# Output of a DFT surrogate for real and hypothetical materials (not simulated directly)

[ML-r²SCAN+rVV10] BaCu3Sb2 [C2/m]: sunlight absorbed by an opaque piece = 55.0 %
[ML-r2SCAN] Ag2InAlSe3S [P1]: mean longitudinal polar phonon = 26.7 meV